Surrogate-model predictions

chromium(110)/cobalt aluminide (110); surrogate r2SCAN+rVV10; work of separation per unit area 5.33 J/m^2
MnPd(110)/lanthanum oxyfluoride (101); surrogate r2SCAN+rVV10 (remark: this method failed a lab check: work of separation); work of separation per unit area 1.23 J/m^2